Surrogate-model predictions

F interstitial migration in 3C-SiC (q = +1) was studied in ML-predicted HSE06 hybrid DFT, where its migration barrier equals 2.99 eV.